Predictions of a model fitted to DFT for real and hypothetical materials (not calculations):

Within ML-r2SCAN+rVV10, a-In₀.₅₁Zn₀.₃₄Al₀.₁Ga₀.₀₅O₁.₃₃ (remark: a learned potential made the glass) is found to have a Young's modulus of elasticity of 105 GPa. Within ML-HSE06 with spin-orbit coupling where it matters, over all directions, Cd(ClO₄)₂ (Pa3̄) (carriers: electrons) is found to have an average electron effective mass of 0.58 mₑ. CaNb₂Ru₃ (P4/mmm) was studied in ML-r2SCAN, where its intraband plasma frequency equals 2.97 eV. Co₃Mn₂O₈ (I4̄2m) was studied in ML-r2SCAN+U and HSE06, where its high-frequency dielectric constant ε∞ equals 6.52. Within an ML model of a dielectric-dependent hybrid + spin-orbit coupling, the β-Al₀.₇₅In₀.₂₅GaO₃/β-AlGaO₃ interface on a (010) β-Al₀.₅In₀.₅GaO₃ substrate (remark: this method failed a lab check) is found to have a conduction band offset (second layer relative to the first layer) of 0.48 eV. Within ML-r2SCAN, a dilute Fe impurity in beta-Ti is found to have a heat of solution with respect to the pure elemental solute of 0.16 eV. Ni3P2Pd4Pt3 (Amm2) was studied in ML-r2SCAN, where its intraband plasma frequency equals 3.55 eV. Within ML-r2SCAN+rVV10, the ZrO₂(110) (polar orthorhombic hafnia structure)/Pt₃Sn(111) interface (remark: this method failed a lab check) is found to have a work of separation of 1.48 J/m^2. A (1 0 0) slab of Zr₅As₄ (I4/m) was studied in ML-r2SCAN, where its vacuum work function equals 3.76 eV. Ba3CaRh2O9 (C2/c) was studied in ML-r2SCAN, where its E_f equals -2.15 eV per atom. the N-terminated Ti₃AlN(111) (antiperovskite type)/AgMg(110) interface was studied in ML-r2SCAN+rVV10 (remark: this method failed a lab check), where its work of separation equals 2.18 J/m^2. Within ML-r2SCAN, Sc₄O₃ (C2/m) is found to have a bulk elastic modulus of 141 GPa. Within ML-r2SCAN with HSE06 band edges, N on Al's site in YAlN2 (Pmc21) (remark: further charges may be stable) is found to have a (0/+) CTL above the VBM of 1.07 eV. the Au₃In/AlN(0001) contact was studied in ML-r2SCAN, where its interface energy E_int equals 1.57 J/m^2. PbNp₂O₆ (P3̄1m) was studied in ML-r2SCAN+rVV10, where its hole eff. mass equals 3.3 mₑ. double perovskite Sr₂NdSbO₆ was studied in ML-HSE06, where its high-frequency dielectric constant ε∞ equals 3.63. Within ML-HSE06, Hf₃Te (Pm3̄n) is found to have a predicted band-gap energy of 0.00 eV. Within ML-r2SCAN+rVV10, Ga₂SeS₂ (I4₁md) is found to have a mean linear CTE at room temperature of 9.0 10⁻⁶/K. Within ML-r2SCAN+rVV10, ScCd₃In₂Ga₃O₁₂ (P1) is found to have an E_f of -2.05 eV per atom. KNaAgSeCl (Cmc2₁) was studied in ML-r2SCAN+rVV10, where its hole eff. mass equals 0.84 mₑ. Ge₂OF₂ (C2/m) was studied in ML-r2SCAN+rVV10, where its shear modulus equals 14.3 GPa. Within ML-r2SCAN with HSE06 band edges, antisite Cu on the Ba sublattice (CuBa) in BaCu₂SnSe₄ (P3₁21) (at the chemical potential limit most favorable to the defect) (remark: further charges may be stable) is found to have a defect formation energy E^f for a mid-gap Fermi level of 1.31 eV. Ba2SmCu3O6 (P4/mmm) was studied in ML-HSE06 (remark: 4f levels left out), where its predicted band-gap energy equals 2.36 eV. Within ML-r2SCAN, K₂V₃P₉S₃ (P312) is found to have a shear modulus of 16.3 GPa. amorphous silicon strontium gallium oxynitride (Si₀.₆₅Sr₀.₂₆Ga₀.₀₉O₀.₈₁₂N₀.₅₈₈) was studied in ML-r2SCAN with HSE06's shift (remark: a learned potential made the glass; this method failed a lab check), where its predicted Tauc-plot optical bandgap equals 4.71 eV. In₂₃TaAs₈Te₄₈ (Pm) was studied in ML-HSEsol, where its E_f equals -0.26 eV per atom. Within ML-r2SCAN, Y₄S₃La (I4mm) is found to have an E_f of -1.76 eV per atom. A (112̄1) slab of ScSi₂ (P6₄22) was studied in ML-r2SCAN, where its r²SCAN adsorption energy of OH equals -1.74 eV. Within ML-r2SCAN+rVV10, paired As-on-Cd and Cd-on-As antisites in CdAs₂ (I4₁22) (charge: 0) is found to have an energy cost of swapping two nearby atoms of 2.26 eV. Ba₂FeTaO₆ (Fm3̄m) was studied in ML-r2SCAN, where its shear modulus equals 97 GPa. Within ML-r2SCAN+rVV10 with HSE06 band edges, the SrMoO₄(112) (scheelite type)/Nb(110) interface is found to have an n-type Schottky barrier height of 0.70 eV. Within ML-r2SCAN, a neutral vacant Rb site (VRb) in RbHTe₅O₄S₂ (P2₁/c) (rubidium chemical potential at its upper limit) is found to have an energy of formation of 4.06 eV.